Estimates, from a fitted model

Each compound, then its ML-estimated bulk modulus [GPa]
Bi2 Mg1 Mn2 is 38
Al1 Cr1 Sb3 is 67
NdPtF is 120
F7 Mg1 Na1 Zn2 is 73
Ca2 Rb3 S6 Ta1 is 28
Ge3As4 is 47
LiPt2Bi2 is 90
SrRu4Zn12 is 110